formula & space group & functional & refractive index at long wavelengths \\
\hline
MgO$_4$Se & P2$_1$ & ML-r2SCAN shifted to the HSE06 gap & 1.64 \\
AsCs$_2$O$_6$SbSr$_2$ & P-3 & ML-r2SCAN shifted to the HSE06 gap & 1.79 \\
F$_6$ReTl$_2$ & P-3m1 & ML-r2SCAN shifted to the HSE06 gap & 1.76 \\
Fr$_4$O$_4$Ru & Fd-3m & ML-r2SCAN+rVV10 shifted to the HSE06 gap & 2.02 \\
CaCl$_6$Hg$_2$ & P-1 & ML-r2SCAN+rVV10 shifted to the HSE06 gap & 1.88 \\
CuPSe$_2$ & Pna2$_1$ & ML-r2SCAN shifted to the HSE06 gap & 3.24 \\
CeCl5Pb & C2/c & ML-r2SCAN+rVV10 shifted to the HSE06 gap & 1.82 \\
Lu4In2Co3O12 & Imma & ML-r2SCAN+U shifted to the HSE06 gap & 1.98 \\
Ge$_8$K$_4$Nb$_2$O$_{23}$ & P-1 & ML-r2SCAN shifted to the HSE06 gap & 1.74 \\
H$_6$NaRb$_5$ & C2/m & ML-r2SCAN+rVV10 shifted to the HSE06 gap & 1.62 \\
H$_8$N$_3$Na & C222$_1$ & ML-r2SCAN+rVV10 shifted to the HSE06 gap & 1.551 \\
C$_{15}$H$_{15}$SO$_5$ & P-1 & ML-r2SCAN+rVV10 shifted to the HSE06 gap & 1.80 \\
BaNa$_2$O$_8$V$_2$Zn & P-3 & ML-r2SCAN+U shifted to the HSE06 gap & 1.94 \\
CeLaSe$_3$ & P-1 & ML-r2SCAN+U shifted to the HSE06 gap & 2.58 \\
B$_2$CaO$_4$ & Fd-3m & ML-r2SCAN shifted to the HSE06 gap & 1.68 \\
C$_{10}$H$_{10}$BiCl$_5$N$_2$ & P-1 & ML-r2SCAN+rVV10 shifted to the HSE06 gap & 1.88 \\
Cl$_6$CrCsTl$_2$ & R-3 & ML-r2SCAN+U+rVV10 shifted to the HSE06 gap & 1.87 \\
Ac2GeO2S3 & Pnma & ML-r2SCAN shifted to the HSE06 gap & 2.23 \\
Cu$_3$S$_8$Tl$_3$V$_2$ & C2 & ML-r2SCAN shifted to the HSE06 gap & 2.71 \\
Bi4SnSe7 & C2/m & ML-r2SCAN+rVV10 shifted to the HSE06 gap & 4.29 \\
KGaUCl6 & P-31c & ML-r2SCAN+U shifted to the HSE06 gap & 1.72 \\
Cl$_{12}$F$_6$Ga$_3$Li$_2$Te & R-3 & ML-r2SCAN shifted to the HSE06 gap + spin-orbit coupling & 1.85 \\
AuCl$_2$I$_2$Tl & C2/c & ML-r2SCAN+rVV10 shifted to the HSE06 gap & 2.52 \\
AgF$_{11}$Nb$_2$ & Ibam & ML-r2SCAN shifted to the HSE06 gap & 1.60 \\
AcBi$_2$Na$_3$S$_9$Sn$_3$ & P2$_1$/c & ML-r2SCAN shifted to the HSE06 gap + spin-orbit coupling & 3.12 \\
As$_8$Li$_{24}$Po$_3$Y$_2$ & Immm & ML-r2SCAN shifted to the HSE06 gap & 2.74 \\
F$_2$H$_{22}$Li$_{32}$N$_6$S$_4$V & P-1 & ML-r2SCAN+rVV10 shifted to the HSE06 gap & 1.77 \\
Pr2SiO4Te & Pbcm & ML-r2SCAN shifted to the HSE06 gap & 2.31 \\
CuKSe$_3$U & Cmcm & ML-r2SCAN+rVV10 shifted to the HSE06 gap & 2.46 \\
ZnC$_6$O$_4$N$_8$H$_4$ & P-1 & ML-r2SCAN+rVV10 shifted to the HSE06 gap & 1.76 \\
Rb2TiBr6 & Fm-3m & ML-r2SCAN+rVV10 shifted to the HSE06 gap & 2.03 \\
CeLa$_2$O$_6$Rb$_3$ & C2/m & ML-r2SCAN+U shifted to the HSE06 gap & 1.83 \\